Output of a DFT surrogate for possibly hypothetical materials (not simulated directly).

We ran ML-r2SCAN+U on W2TaTiO6 in No. 1 and found that its highest phonon frequency is 735 cm-1.